Surrogate-model predictions

Within estimated r2SCAN, substitutional Ni on the C sublattice diffusing with a C vacancy with charge +1 in SiC (F-43m) (3C) is found to have a diffusion barrier of 5.39 eV.